{"formula": "Cu2O(110) (Pn-3m) deposited on PdS(001) (P42/m)", "xc": "ML-r2SCAN+rVV10", "remark": "this method failed a lab check", "work of separation [J/m²]": 1.6}
{"formula": "amorphous Ga40Zn37Rh23 oxide", "xc": "ML-r2SCAN+rVV10", "remark": "a learned potential made the glass", "density [g/cm³]": 5.5}
{"formula": "GaN(0001) covered by Sc", "xc": "ML-r2SCAN with HSE06 band edges", "remark": "this method failed a lab check", "electron barrier [eV]": 1.2}
{"formula": "hexagonal titanium boride (Ti3B5)", "sg": "P-62m", "xc": "ML-r²SCAN", "predicted band gap [eV]": 0.0}
{"formula": "rhombohedral K6Sr3GeO8", "sg": "R3m", "xc": "ML-r2SCAN+U", "remark": "without LO-TO splitting", "highest zone-center phonon [cm-1]": 618}
{"formula": "CoLu on amorphous Al2O3 with 4.5 O/nm² between them", "xc": "ML-r²SCAN", "remark": "a learned potential made the glass", "unrelaxed work of separation [J/m²]": 3.1}
{"formula": "junction between GaP0.875As0.125 and Ga0.0625Al0.9375As, strained to AlAs (001)", "xc": "ML-HSE06 + SOC", "remark": "this method failed a lab check", "hole barrier from the first layer into the second [eV]": 0.3}
{"formula": "orthorhombic Y2Cu3Sn7Sb7Pt42", "sg": "C222", "xc": "ML-r²SCAN", "formation energy [eV/atom]": -0.4}
{"formula": "cubic Ta-Ni-Rh compound TaNi4Rh (100) surface", "sg": "F-43m", "xc": "ML-RPBE", "adsorption energy of H by RPBE [eV]": -0.6}
{"formula": "NaBr(100) (Fm-3m)/GaAs(110) (F-43m) junction", "xc": "ML-r2SCAN+rVV10 with HSE06 band edges", "valence offset (film less substrate) [eV]": -2.3}
{"formula": "Sr4Ir3C5", "sg": "Cmce", "case": "(010) surface", "xc": "ML-PBEsol", "surface energy [J/m2]": 0.8}
{"formula": "Ag2AlBS4", "sg": "I-4", "xc": "ML-HSE06", "electronic permittivity": 5.8}
{"formula": "Cs4Mg3H10", "sg": "Cmce", "case": "Ni on Mg's site", "xc": "ML-DD-RSH-CAM", "remark": "further charges may be stable", "transition level above valence band (+1/0) [eV]": 2.6}
{"formula": "melt-quenched amorphous hafnium-cobalt-zirconium (48 at.% Hf, 39 at.% Co and 13 at.% Zr)", "xc": "ML-r²SCAN", "remark": "a learned potential made the glass", "formation energy [eV/atom]": -0.1}
{"formula": "Os2NbPt", "sg": "Fm-3m", "xc": "ML-r²SCAN", "shear modulus [GPa]": 168}
{"formula": "Co17CrAl6", "sg": "Amm2", "xc": "ML-r²SCAN", "bulk modulus [GPa]": 179}
{"formula": "Rb2P(O2)F4", "sg": "C2", "xc": "ML-HSE06", "predicted band gap [eV]": 5.0}
{"formula": "cubic Ti-Ru-Pt compound Ti2RuPt (110) surface", "sg": "Fm-3m", "xc": "ML-r²SCAN", "surface energy [J/m2]": 1.7}
{"formula": "monoclinic barium neptunium chromium sulfide (Ba2NpCrS6)", "sg": "C2/c", "xc": "ML-r2SCAN and HSE06", "static dielectric constant": 19}
{"formula": "Fm-3m PbS(111) on I4/mmm SrO2(001)", "xc": "ML-r2SCAN+rVV10", "remark": "this method failed a lab check", "work of separation [J/m²]": 0.3}
{"formula": "trigonal Ti-Ta-V compound TiTa3V8", "sg": "P3m1", "xc": "ML-r²SCAN", "formation energy [eV/atom]": 0.0}
{"formula": "AlAs(001) covered by K", "xc": "ML-r²SCAN", "interface energy [J/m²]": 0.0}
{"formula": "junction between In0.1875Al0.125Ga0.6875As0.375P0.625 and ZnSe, strained to ZnSe0.5Te0.5 (110)", "xc": "ML-HSE06 + SOC", "remark": "this method failed a lab check", "electron barrier from the first layer into the second [eV]": 0.0}
{"formula": "monoclinic Mg8Cd8OTe3Se12 (201) surface", "sg": "C2", "xc": "ML-r²SCAN", "surface energy [J/m2]": 0.4}